Surrogate-model predictions

We ran ML-estimated HSE06 hybrid DFT on the Te–Sc complex (Te_O–Sc_Ti) in rutile (TiO₂) and found that its E_bind for EF at midgap (energy cost of separating the pair) is 0.04 eV. When the Si–Be complex (Si_N–Be_Al) in AlN is calculated with ML-HSE06 hybrid DFT, the E_bind for Be_Al⁰ + Si_N⁴⁺ ⇌ (Be_Al–Si_N)⁴⁺ (energy cost of separating the pair) is 4.07 eV.